Estimates for ideal, clean interfaces

## Pmn2$_{1}$ Cu$_{2}$ZnSiS$_{4}$ (010) with an I$\bar{4}$2m Cu$_{2}$HgSiTe$_{4}$ (103) overlayer
surrogate r2SCAN+rVV10 results
work of separation: 0.35 J m⁻²

## Pm$\bar{3}$m PrCd (100) with a Pm$\bar{3}$m TiTc (100) overlayer
surrogate r2SCAN+rVV10 results
work of separation: 3.69 J m⁻²

## Pm$\bar{3}$m Fe$_{4}$N (111) with a Pm$\bar{3}$m PrHg (110) overlayer
surrogate r2SCAN+rVV10 results
work of separation: 2.93 J m⁻²

## Cu (001) in contact with Al-terminated Ta$_{2}$AlC (0001)
surrogate r2SCAN+rVV10 results
remark: this method has passed no lab check, and failed one on pairs that react
work of separation: 3.57 J m⁻²

## Cmcm InVO$_{4}$ (010) with an I4$_{1}$/amd Sn (101) overlayer
surrogate r2SCAN+rVV10 results
remark: this method failed a lab check: work of separation
work of separation: 1.06 J m⁻²

## Fm$\bar{3}$m GeTe (111) with a Fm$\bar{3}$m CaSe (100) overlayer
surrogate r2SCAN+rVV10 results
work of separation: 0.4 J m⁻²

## P6$_{3}$/mmc Ti$_{2}$AlN (0001) with a Pm$\bar{3}$m TbMg (111) overlayer
surrogate r2SCAN+rVV10 results
work of separation: 2.74 J m⁻²

## Pm-3m SrHg(110) on P4/mcc NbTe4(100)
surrogate r2SCAN+rVV10 results
work of separation: 1.3 J m⁻²

## I4/mmm TaNi2(110) on R-3m RbSmO2(10-14)
surrogate r2SCAN+rVV10 results
remark: this method failed a lab check: work of separation
work of separation: 1.32 J m⁻²

## P21/m Pt6Si5(001) on P3121 IrGe4(0001)
surrogate r2SCAN+rVV10 results
work of separation: 2.63 J m⁻²

## P2$_{1}$/m TiS$_{3}$ (10$\bar{1}$) with a Cmmm Nb$_{5}$B$_{6}$ (010) overlayer
surrogate r2SCAN+rVV10 results
remark: this method failed a lab check: work of separation
work of separation: 3.98 J m⁻²

## Sr (001) in contact with MoN (10$\bar{1}$1)
surrogate r2SCAN+rVV10 results
remark: this method has passed no lab check, and failed one on pairs that react
work of separation: 1.92 J m⁻²

## F$\bar{4}$3m ZnS (111)B with a Cmc2$_{1}$ K$_{2}$Se$_{3}$ (110) overlayer
surrogate r2SCAN+rVV10 results
work of separation: 0.76 J m⁻²

## Fm$\bar{3}$m Rh (111) with a P$\bar{3}$m1 SiTe$_{2}$ (0001) overlayer
surrogate r2SCAN+rVV10 results
work of separation: 2.16 J m⁻²

## P6$_{3}$/mmc Sm (0001) with a Pm$\bar{3}$m ScRh$_{3}$ (111) overlayer
surrogate r2SCAN+rVV10 results
work of separation: 3.64 J m⁻²

## Cmcm ZrSi$_{2}$ (010) with a P2$_{1}$/m Nb$_{2}$Se$_{3}$ (10$\bar{1}$) overlayer
surrogate r2SCAN+rVV10 results
work of separation: 1.78 J m⁻²

## Pa$\bar{3}$ PtAs$_{2}$ (110) with a Fd$\bar{3}$m Mg$_{2}$GeO$_{4}$ (110) overlayer
surrogate r2SCAN+rVV10 results
work of separation: 1.56 J m⁻²

## P42/mnm MgF2(110) on F-43m ZrCoBi(100)
surrogate r2SCAN+rVV10 results
work of separation: 0.58 J m⁻²

## P42/mnm TaO2(110) on P63/mmc Ti3Al(10-10)
surrogate r2SCAN+rVV10 results
work of separation: 3.59 J m⁻²

## Fm-3m Co2MnSi(110) on Pm-3m BaMoO3(100)
surrogate r2SCAN+rVV10 results
work of separation: 2.11 J m⁻²

## Pnma Ni$_{2}$Si (100) with an I4/mmm SrGa$_{4}$ (103) overlayer
surrogate r2SCAN+rVV10 results
work of separation: 2.63 J m⁻²

## P21/m Pt6Si5(001) on Cmce LaOS(201)
surrogate r2SCAN+rVV10 results
remark: this method failed a lab check: work of separation
work of separation: 1.22 J m⁻²

## P6$_{3}$/mmc Ti (10$\bar{1}$0) with an I4/mcm Nb$_{5}$Si$_{3}$ (110) overlayer
surrogate r2SCAN+rVV10 results
work of separation: 5.06 J m⁻²

## P2$_{1}$/c TaON (100) with a P6$_{3}$/m Nb$_{3}$Te$_{4}$ (10$\bar{1}$0) overlayer
surrogate r2SCAN+rVV10 results
remark: this method failed a lab check: work of separation
work of separation: 1.29 J m⁻²

## Al (001) in contact with B-terminated VB$_{2}$ (0001)
surrogate r2SCAN+rVV10 results
remark: this method has passed no lab check, and failed one on pairs that react
work of separation: 2.98 J m⁻²

## Pm-3m YZn(111) on Fm-3m HgPo(100)
surrogate r2SCAN+rVV10 results
work of separation: 2.75 J m⁻²

## F$\bar{4}$3m AlAs (110) with an I$\bar{4}$ ZnAl$_{2}$Te$_{4}$ (100) overlayer
surrogate r2SCAN+rVV10 results
work of separation: 0.25 J m⁻²

## Cmcm YGe3(010) on P4mm BaTiO3(100)
surrogate r2SCAN+rVV10 results
remark: this method failed a lab check: work of separation
work of separation: 3.3 J m⁻²

## P6$_{3}$/mcm Ti$_{5}$Si$_{3}$ (10$\bar{1}$1) with a P6$_{3}$/mmc Zn (0001) overlayer
surrogate r2SCAN+rVV10 results
work of separation: 2.78 J m⁻²

## P$\bar{6}$2m NaO (0001) with a P6$_{3}$/mmc Ru (0001) overlayer
surrogate r2SCAN+rVV10 results
remark: this method failed a lab check: work of separation
work of separation: 1.57 J m⁻²

## P6$_{3}$/m Nb$_{3}$S$_{4}$ (10$\bar{1}$0) with a Pm$\bar{3}$m ZrRu (110) overlayer
surrogate r2SCAN+rVV10 results
work of separation: 2.55 J m⁻²

## Fddd TiSi$_{2}$ (001) with a Fm$\bar{3}$m LaH$_{2}$ (111) overlayer
surrogate r2SCAN+rVV10 results
work of separation: 1.97 J m⁻²